TlGa25SbAs25 (space group R3), C(As) / ML-HSE06 (remark: further charges may be stable) / acceptor ionization energy (0/−1): 0.05 eV
BeCN2 (space group I-42d), Au(Be) / ML-DD-RSH-CAM (remark: further charges may be stable) / acceptor ionization energy (0/−1): 3.18 eV